Approximate values from a learned model for materials that may not exist

We ran ML-r²SCAN on Cu7 Se12 (space group P-1) and found that its bulk modulus is 43.2 GPa.